These calculated values have been blurred a little, so none is exact.

At the approximate r2SCAN+rVV10 with HSE06 band edges level, the VBM of MnF2 relative to AgTaF6 for a MnF2(100) [P42/mnm]/AgTaF6(001) [P42/mcm] junction is 1.00 eV.
The approximate DFT (r2SCAN) upper-bound estimate of the three-dimensional migration energy barrier for migration of the Zn interstitial in rhombohedral LiTaO3 (q=+2) is about 2.1 eV.
Using approximate DFT (r2SCAN), we find that the (+/0) thermodynamic transition level above the valence band edge for Ca on Al's site next to a vacancy of O in α-Al2O3 (R-3c) is about 3.28 eV.
Within approximate hybrid DFT (HSE06), the binding energy of the complex ((Ge_{In}-Mg_{In})^{×} formed from Ge_{In}^{•} + Mg_{In}′, isolated defects minus complex) for the Ge–Mg complex (Ge_{In}–Mg_{In}) in bixbyite In2O3 (Ia-3) comes to 0.27 eV.
What does approximate hybrid DFT (HSE06) give for the (0/−) thermodynamic transition level above the valence band edge of Zn on Si's site next to interstitial Fe in diamond cubic Si (Fd-3m)? about 0.50 eV.
With approximate hybrid DFT (HSE06), the binding energy of the complex ((Al_{Hf}-N_{O})^{•} formed from Al_{Hf}′ + N_{O}^{••}, isolated defects minus complex) for the Al–N complex (Al_{Hf}–N_{O}) in ordered Hf0.5Zr0.5O2 (Pc, ordered alloy) is 2.0 eV.
Within the approximate DFT (r2SCAN) approximation, the E_seg (from bulk Si) for B in place of Ge or Si at the interface of Si on Si0.75Ge0.25(001) (0.83×10¹⁴ per cm²) (remark: the alloy is an ordered stand-in) takes the value about -0.06 eV.
This section concerns interstitial Cu at the Al0.5Ga0.5As/GaAs(001) interface (impurity sheet density 1.56×10¹⁴ cm⁻²), whose E(dopant in Al0.5Ga0.5As) − E(dopant in GaAs) in approximate DFT (r2SCAN) is about -0.17 eV.
Turning to migration of the Nb_{Ag}–v_{Ag} pair in Ag, the approximate DFT (r2SCAN) E_b(sol–vac) (attraction positive) amounts to -0.02 eV.
